BiOBr monolayer/NbSe2; ML-r2SCAN+rVV10; Wad (unrelaxed): 0.2 J/m2
ZrS2 monolayer/Zr (0001); ML-r2SCAN+rVV10; Wad (unrelaxed): 3.3 J/m2
MoS2 monolayer/Hf (10-10); ML-r2SCAN+rVV10; Wad (unrelaxed): 3.6 J/m2
phosphorene monolayer/Hf (0001); ML-r2SCAN+rVV10; Wad (unrelaxed): 5.0 J/m2
GaS monolayer/Ag (100); ML-r2SCAN+rVV10; Wad (unrelaxed): 0.5 J/m2
arsenene monolayer/Ir (100); ML-r2SCAN+rVV10; Wad (unrelaxed): 2.5 J/m2
BiOBr monolayer/VS2; ML-r2SCAN+rVV10; Wad (unrelaxed): 0.2 J/m2
monolayer HfSe2 on Mo(111); ML-r2SCAN+rVV10; Wad (unrelaxed): 1.7 J/m2
Sb2Te3 monolayer/Pd (111); ML-r2SCAN+rVV10; Wad (unrelaxed): 1.9 J/m2
HfSe2 monolayer/ZrTe2; ML-r2SCAN+rVV10; Wad (unrelaxed): 0.2 J/m2
monolayer Bi2Se3 on Pb(100); ML-r2SCAN+rVV10; Wad (unrelaxed): 0.4 J/m2
InSe monolayer/MoSi2 (110); ML-r2SCAN+rVV10; Wad (unrelaxed): 0.8 J/m2
α-In2Se3 monolayer (tetrahedral In down)/TiTe2; ML-r2SCAN+rVV10; Wad (unrelaxed): 0.2 J/m2
MoSi2N4 monolayer/Mo (111); ML-r2SCAN+rVV10; Wad (unrelaxed): 0.5 J/m2
SnS monolayer/W (111); ML-r2SCAN+rVV10; Wad (unrelaxed): 4.1 J/m2
PbI2 monolayer/Fe (110); ML-r2SCAN+rVV10; Wad (unrelaxed): 1.3 J/m2